Machine-learning estimates, not calculations

Cd (0001) in contact with β-YF3-structured YF3 (001) by estimated r2SCAN+rVV10 (remark: this method failed a lab check: a work of adhesion's change between two substrates) → interface separation energy 0.37 J m-2
Fm-3m ThP(100) on I4/mcm V5Si3(100) by estimated r2SCAN+rVV10 → work of separation per unit area 2.8 J m-2
R-3 ZnGeO3(0001) on F-43m CuI(111)B by estimated r2SCAN+rVV10 → work of separation per unit area 0.44 J m-2
Fm-3m Co2FeAl(110) on Pm-3m LuPd(110) by estimated r2SCAN+rVV10 → work of separation per unit area 3.17 J m-2
CsCuO (110)/RuSb2 (010) by estimated r2SCAN+rVV10 → work of separation per unit area 0.5 J m-2
RbO (011)/SnNb2O6 (100) by estimated r2SCAN+rVV10 → work of separation per unit area 0.43 J m-2
Cu2GeTe3 (101)/TiTe2 (0001) by estimated r2SCAN+rVV10 → work of separation per unit area 0.4 J m-2
Pm-3m RuAl(100) on Fm-3m Ir(100) by estimated r2SCAN+rVV10 → work of separation per unit area 5.43 J m-2